{"compound": "YAlxIn1−xO3 (x = 0.25)/BaxCa1−xSnO3 (x = 0.5) interface, coherently strained to (001)-oriented LSAT", "method": "an ML model of a dielectric-dependent hybrid + SOC", "remark": "this method failed a lab check", "valence band offset Ev(YAl0.25In0.75O3) − Ev(Ba0.5Ca0.5SnO3) [eV]": 0.92}
{"compound": "Y6Ir5", "space_group": "C2/m", "method": "ML-r2SCAN", "ρ(300 K) [micro-ohm cm]": 30.6}